Compound  Space group  Theory  Mean-field estimate of the ordering temperature [K]
CaGd₂NiO₅  Immm  ML-r2SCAN+U  110